Machine-learning estimates (not simulated directly):

According to ML-DFT-r2SCAN, a neutral N vacancy in Sc4Hf3N8 [R-3m] (N-rich) has a ΔE_f of 2.54 eV.
At the ML-r2SCAN+rVV10 level, a neutral Ag vacancy in Ag2HgAsTeS3 [P21/m] (Ag-rich) shows a ΔE_f of 0.52 eV.
According to ML-DFT-r2SCAN, a neutral Mo vacancy in NbMo6SeS7 [R-3] (Mo-rich) has a ΔE_f of 2.57 eV.
At the ML-r2SCAN+U level, a neutral O vacancy (VO) in nickel carbonate [R-3] (O-rich chemical potentials) shows a ΔE_f of 5.04 eV.
According to ML-DFT-r2SCAN, a neutral O vacancy (VO) in CaO2Sn [Pmmn] (O-rich chemical potentials) has a ΔE_f of 4.44 eV.
According to ML-DFT-r2SCAN, a neutral Ga vacancy (VGa) in AgBaGaGe2 [I-4m2] (Ga-rich chemical potentials) has a ΔE_f of 0.54 eV.
According to ML-DFT-r2SCAN, a neutral N vacancy (VN) in N4Ti3Y [R-3m] (N-rich chemical potentials) has a ΔE_f of 3.14 eV.
According to ML-DFT-r2SCAN, a neutral O vacancy in ScGeBO5 [Cmme] (O-rich) has a ΔE_f of 4.15 eV.
At the ML-DFT-r2SCAN level, a neutral Os vacancy in Gd2Os [Fm-3m] (Os-rich) shows a ΔE_f of 0.71 eV.
According to ML-DFT-r2SCAN, a neutral N vacancy in CaTi4N5 [R-3m] (N-rich) has a ΔE_f of 2.97 eV.
According to ML-DFT-r2SCAN, a neutral N vacancy in ZnSnN2 [Pna21] (N-rich) has a ΔE_f of 0.96 eV.
According to ML-DFT (LDA), a neutral Au vacancy (VAu) in AuGaPd [P-62m] (Au-rich chemical potentials) has a ΔE_f of 0.82 eV.
According to ML-DFT-r2SCAN, a neutral O vacancy (VO) in Ge2Mg2O7 [Fd-3m] (O-rich chemical potentials) has a ΔE_f of -0.21 eV.
At the ML-DFT-r2SCAN level, a neutral O vacancy (VO) in AlK2NaO3 [Cmme] (O-rich chemical potentials) shows a ΔE_f of 6.32 eV.
At the ML-DFT-r2SCAN level, a neutral Al vacancy in PaAl13 [Fm-3c] (Al-rich) shows a ΔE_f of 0.46 eV.
At the ML-r2SCAN+rVV10 level, a neutral Na vacancy (VNa) in LaNaSSe [P2_1/c] (Na-rich chemical potentials) shows a ΔE_f of 3.38 eV.
At the ML-DFT-r2SCAN level, a neutral O vacancy (VO) in Al3MgNb4O24Sr8 [Pm-3m] (O-rich chemical potentials) shows a ΔE_f of 0.15 eV.
According to ML-DFT-r2SCAN, a neutral Os vacancy (VOs) in Ni3OsPm2Si4 [P-4m2] (Os-rich chemical potentials) has a ΔE_f of 1.65 eV.
According to ML-DFT-r2SCAN, a neutral O vacancy (VO) in Ag3Ir2LiO6 [C2/m] (O-rich chemical potentials) has a ΔE_f of 2.65 eV.
At the ML-DFT-r2SCAN level, a neutral O vacancy (VO) in KO6U2 [Fm-3m] (O-rich chemical potentials) shows a ΔE_f of 3.89 eV.
According to ML-DFT-r2SCAN, a neutral Nb vacancy (VNb) in NbO2Sn [P6_3/mmc] (Nb-rich chemical potentials) has a ΔE_f of 4.74 eV.
According to ML-DFT-r2SCAN, a neutral P vacancy (VP) in ordered YHf1.5Zr1.5P [P4mm] (P-rich chemical potentials) has a ΔE_f of 4.51 eV.
According to ML-DFT-r2SCAN, a neutral Ag vacancy in BiAgTiO4 [P4/nmm] (Ag-rich) has a ΔE_f of 0.61 eV.
According to ML-DFT-r2SCAN, a neutral Cr vacancy (VCr) in Ag3CrPt12 [P4/mmm] (Cr-rich chemical potentials) has a ΔE_f of 2.04 eV.